Mg3B2N4 (Ibam, No. 72), absolute temperature 300 K by ML-r²SCAN => lattice thermal conductivity (c) 11.8 W/(m K)
Cu8TeH18S2 (C2/c, No. 15) by ML-r2SCAN with spin–orbit coupling => valence spin splitting coefficient α 0.0000 eV Å
MnRhB (Pnma) by ML-r²SCAN => elastic constant (C44) 117.8 GPa
Al2LaZn3 (Cmmm) by ML-r²SCAN => daylight through a 10 nm film 15.8 %
NbMgP2 (P63/mmc) by ML-r²SCAN => reflectance (633 nm) 39.0 %
La3In3GeBAu (I4/m, No. 87) by ML-r²SCAN => daylight through a 10 nm film 21.8 %
Li4SnO4 (P-1) by ML-r²SCAN => refractive index 1.73
BiAsO3 (Pna2_1, No. 33) by ML-r2SCAN+D4 => estimated least direct gap 3.43 eV
MgCuNi8Ag4Au4 (P-3, No. 147) by ML-r²SCAN => least unscreened plasma energy over polarisations 4.36 eV
Cs6Gd3Mg3VS13 (Pnma, No. 62) by ML-r2SCAN+rVV10 => Poisson ratio 0.271
amorphous Ta47Zr38Hf15 oxide by ML-r2SCAN+rVV10 (remark: a learned potential made the glass) => mean coordination of the cations 6.17
lanthanum titanium ruthenium oxide LaTiRuO6 (P-31c, No. 163) by ML-r²SCAN => universal anisotropy index 0.83